1. (110)-oriented tetragonal Au₂CuO₄ surface [#88]: ML-r²SCAN surface energy 1.3 J/m^2